Machine-learning estimates, not calculations

Calculations on P-3m1 Sb2Te(0001) on P6/mmm TaB2(10-11) with estimated r2SCAN+rVV10 yield a separation work of 0.9 J m-2.
Calculations on the orthorhombic YSi(111)/rhombohedral GaBO3(10-11) interface with estimated r2SCAN+rVV10 (remark: this method failed a lab check: work of separation) yield a separation work of 1.7 J m-2.